| Crystal | Space group | System | Theory | Remark | Result |
|---|---|---|---|---|---|
| interface between Cd(0001) and PbO(001) | - | - | ML-r2SCAN+rVV10 with HSE06 band edges | - | n-type Schottky barrier 0.77 eV |
| C₂₀H₄₂S₂ | No. 159 | - | ML-r2SCAN | - | electronic dielectric permittivity ε_el (r2SCAN meta-GGA) 2.47 |
| Ca4Ti2SnGeO12 | R3 | - | ML-r2SCAN+U | - | effective mass of a hole (m*_h) 3.4 mₑ |
| GaNd₃O₆ | No. 148 | (21-34) slab, from the bulk band edges | ML-HSE06 | 4f levels left out | E_vac − E_VBM 5.73 eV |
| LaInO₃/KTaₓSb₁₋ₓO₃ (x = 0.25) heterojunction, pseudomorphic on SrTiO₃(001) | - | - | an ML model of a dielectric-dependent hybrid+SOC | this method failed a lab check | conduction band offset ΔE_c (positive if lower in LaInO₃) -2.43 eV |
| amorphous SiSrBOx (Si:Sr:B = 85:8:7) | - | - | ML-r2SCAN with HSE06's shift | a learned potential made the glass; this method failed a lab check | estimated optical gap E_opt from Tauc extrapolation 7.18 eV |
| HfZr2Cu6P6 | Cm | - | ML-HSE06+D3 | - | ΔH_f -0.69 eV atom⁻¹ |
| AlY₄Se₂S | No. 10 | - | ML-r2SCAN+rVV10 | - | shear modulus μ 45.3 GPa |
| amorphous As–Se–S (31 at.% As, 50 at.% Se and 19 at.% S) | - | - | ML-r2SCAN+D3 | a learned potential made the glass | estimated electronic band gap ignoring tail states 1.78 eV |
| ZnSi/Al₂O₃ gate stack | - | - | ML-r2SCAN | a learned potential made the glass; this method failed a lab check | effective gate work function φ_m,eff 4.00 eV |
| Pa₃Sb | No. 221 | (221) slab | ML-r2SCAN | - | workfunction 3.39 eV |
| CuGeAsS | No. 160 | point defect Al_Ge | ML-HSE06 | further charges may be stable | acceptor ionization energy (0/1-) 0.05 eV |
| RhPt₈Ir₃Ni₁₂ | No. 113 | - | ML-r2SCAN | - | estimated E_gap 0.00 eV |
| CeKSe₂ | No. 166 | - | ML-r2SCAN+rVV10 | without LO-TO splitting | top zone-centre optical mode 171 1/cm |
| CdCaO₂ | No. 141 | (112) slab | ML-r2SCAN | - | E_vac − E_VBM 4.53 eV |
| amorphous In62Mg38 oxide | - | - | ML-r2SCAN | a learned potential made the glass | static relative permittivity 14.0 |
| Ca2AgZn3 | Cm | (20-1) surface | ML-r2SCAN+rVV10 | - | surface formation energy 0.83 J m-2 |
| V₄TlTe₈ | No. 216 | - | ML-r2SCAN+rVV10 | - | ħω_p 1.22 eV |
| MgK₄I₆ | No. 229 | - | ML-HSE06 | - | estimated E_gap 4.29 eV |
| SnSe | No. 62 | point defect Fe_Sn | ML-DD-RSH-CAM | further charges may be stable | acceptor ionization energy (0/1-) 0.90 eV |
| interface between Ga(010) and SrMoO₄(112) | - | - | ML-r2SCAN+rVV10 | this method failed a lab check | work of separation 0.64 J m-2 |
| amorphous Zr₀.₇₁Bi₀.₂₉Ox | - | - | ML-r2SCAN+rVV10 | a learned potential made the glass | Young's modulus 102 GPa |
| BiScO3 | R-3c | - | ML-r2SCAN | - | clamped-ion dielectric permittivity ε(∞) 5.84 |
| Si₁₋ₓGeₓ (x = 0.5625)/In₀.₅₆₂₅Ga₀.₄₃₇₅As₀.₈₁₂₅P₀.₁₈₇₅ heterojunction, pseudomorphic on GaAs(001) | - | - | ML-HSE06+SOC | this method failed a lab check | conduction band offset ΔE_c (positive if lower in Si₀.₄₃₇₅Ge₀.₅₆₂₅) -0.13 eV |